| Crystal | Space group | Method | Direct absorption at 589 nm [per μm] |
|---|---|---|---|
| Ca1 N1 Rb1 | P4/nmm | ML-r²SCAN+rVV10 shifted to the HSE06 gap | 0.0 |
| AlCr2Se2Cl4 | P-1 | ML-r²SCAN+rVV10 shifted to the HSE06 gap | 2.4 |